Machine-learning estimates for materials that may not exist (not calculations).

Ta3C2Sb [P63/mmc] was studied in ML-r²SCAN, where its interband ε2 (2 eV) equals 24.
GaMn8Ta3 [P3m1] was studied in ML-r²SCAN, where its interband ε2 (2 eV) equals 29.
Within ML-r²SCAN, CaAl5CoBi [F-43m] is found to have an interband ε2 (2 eV) of 32.
AuCo2Y5 [I4/mmm] was studied in ML-r²SCAN, where its interband ε2 (2 eV) equals 18.
Ag2GaLa2 [Amm2] was studied in ML-r²SCAN, where its interband ε2 (2 eV) equals 17.
Au2GeIn [Pm] was studied in ML-r²SCAN, where its interband ε2 (2 eV) equals 24.
Au2Mg5Rh [Pbam] was studied in ML-r²SCAN, where its interband ε2 (2 eV) equals 16.
Within ML-r²SCAN, Al20As8NiPu2 [P4mm] is found to have an interband ε2 (2 eV) of 24.
Within ML-r²SCAN, Cu2InPd10Sr3 [P-3m1] is found to have an interband ε2 (2 eV) of 19.
Within ML-r²SCAN, CaIrS3 [P3m1] is found to have an interband ε2 (2 eV) of 3.8.
Ag2MnTl [Fm-3m] was studied in ML-r²SCAN, where its interband ε2 (2 eV) equals 13.
YNi5P3 [Pn-3] was studied in ML-r²SCAN, where its interband ε2 (2 eV) equals 15.
NbGa2Pt [P4/mmm] was studied in ML-r²SCAN, where its interband ε2 (2 eV) equals 19.
WPd7P2 [I4/mmm] was studied in ML-r²SCAN, where its interband ε2 (2 eV) equals 24.
B4Ag3O4S4 [I-42m] was studied in ML-r²SCAN, where its interband ε2 (2 eV) equals 0.8.
Al6In4Pd3Ru3 [P6_3/mcm] was studied in ML-r²SCAN, where its interband ε2 (2 eV) equals 17.